{"formula": "rhombohedral ordered Mg0.75Zn0.25O2", "sg": "R-3", "xc": "ML-r2SCAN", "elastic stiffness C12 [GPa]": 105}